Surrogate-model predictions

According to surrogate r2SCAN, I on Si moving with a neighbouring V_Si in the +2 charge state in 4H-SiC has a hopping barrier for long-range diffusion of 5.64 eV.

According to estimated HSE06, a single Mn interstitial paired with Na on the Sr sublattice at nearest-neighbour distance in tetragonal SrTiO3 has a binding energy for all-neutral constituents of 2.62 eV.

According to ML-predicted HSE06, the Cl_N-Zn_Al pair in wurtzite AlN has a binding energy evaluated at the conduction band's bottom of 0.82 eV.

According to ML-predicted HSE06, a Cu_i interstitial paired with interstitial N in monoclinic HfO2 has an association energy for Cu_i(+2) + N_i(+3) → Cu_i–N_i(+5) of -0.95 eV.

According to ML-HSE06, As substituting for Zr next to substitutional Ta on the Zr sublattice in zircon, ZrSiO4 has a binding energy (positive if they attract) (As_Zr(+1) + Ta_Zr(+1) → As_Zr–Ta_Zr(+2)) of -0.12 eV.

According to ML-estimated r2SCAN, Sc on the Zn site paired with a Zn vacancy in the -1 charge state in ZnTe (zinc-blende) has a migration enthalpy of 1.34 eV.

At the estimated HSE06 level, the nearest-neighbour configuration of an interstitial K atom and Ru on the Ge sublattice in diamond-cubic Ge shows a binding energy (positive if they attract) (Ru_Ge(0) + K_i(+1) → Ru_Ge–K_i(+1)) of 0.32 eV.

According to surrogate DFT-HSE06, migration of the vanadium interstitial in hexagonal La₂O₃ (triply positive) has a migration barrier of 1.52 eV.

According to ML-predicted HSE06, Ge on the Ga site paired with an O atom at an interstitial site in wurtzite GaN has a pair binding energy (Ge_Ga(+1) + O_i(-2) → Ge_Ga–O_i(-1)) of 0.89 eV.

According to ML-predicted HSE06, substitutional Sn on the Si site with Au substituting for Si as its nearest neighbour in Si-I has an energy gain upon Au_Si(+1) + Sn_Si(0) → Au_Si–Sn_Si(+1) of 0.29 eV.

According to ML-predicted HSE06, an Al atom at an interstitial site beside a Re_Al substitution in alpha-Al2O3 (R-3c) has a Fermi-level-dependent binding energy at mid-gap of 0.47 eV.

According to estimated HSE06, the nearest-neighbour configuration of one Ti atom in place of a host Mg atom and Al occupying one Mg site in MgO (Fm-3m) (remark: shallow levels aren't counted) has a +1/0 level below the conduction band minimum of 0.07 eV.

At the ML-HSE06 level, a single Li interstitial and an extra Li atom between lattice sites on neighbouring sites in wurtzite ZnO shows a fixed-charge binding energy for Li_i(+1) + Li_i(+1) → Li_i–Li_i(+2) of -0.32 eV.

According to ML-HSE06, Mg on the In sublattice and the Ga-on-P substitution side by side in zinc-blende InP has a complex binding energy, Ga_P(-1) + Mg_In(-1) → Ga_P–Mg_In(-2) of -0.27 eV.

According to surrogate HSE06, the nearest-neighbour pair of a vacancy on the Ga sublattice and a single As atom replacing O in monoclinic Ga2O3 has a binding energy in the neutral charge state of 5.9 eV.

According to ML-HSE06, S on O's site next to interstitial F in α-quartz SiO2 (remark: shallow levels aren't counted) has a ε(+3/+2) − E_V of 0.12 eV.

According to ML-predicted HSE06, Ge on the C site paired with substitutional Zn on the C sublattice in diamond (C) (remark: shallow levels aren't counted) has a ε(0/-1) referenced to the valence band edge of 3.87 eV.

At the ML-predicted HSE06 level, the first-neighbour pair formed by substitutional Sb on the Hf site and the N interstitial in HfZrO4 (Pc) (an ordered alloy) (remark: shallow levels aren't counted) shows a charge transition level (+3/+2) below the conduction band minimum of 3.84 eV.

At the ML-HSE06 level, Ge on In's site next to Mg on Ga's site in InGaZnO4 (P2/m) (an ordered alloy) shows a Fermi-level-dependent binding energy at the valence band's top of 0.11 eV.

According to surrogate r2SCAN, As-site C with an adjacent As vacancy in charge state -2 in GaAs (zinc-blende) has a migration energy of 2.51 eV.

At the ML-predicted HSE06 level, the P_S-P_S pair in zinc-blende ZnS shows a binding energy evaluated at the conduction band's bottom of -0.26 eV.

According to surrogate HSE06, a Ti_Si substitution beside Ca replacing a Si atom in beta-Si3N4 (remark: shallow levels aren't counted) has a depth of the +1/0 level below the CBM of 5.5 eV.

At the estimated HSE06 level, Cl at a Se site paired with Ga replacing a W atom in bulk 2H-WSe2 (remark: shallow levels aren't counted) shows a transition level above valence band (0/-1) of 0.14 eV.

At the ML-estimated HSE06 level, a complex of As occupying one In site and substitutional Sb on the In site at nearest-neighbour separation in bixbyite In2O3 shows a binding energy for all-neutral constituents of 0.36 eV.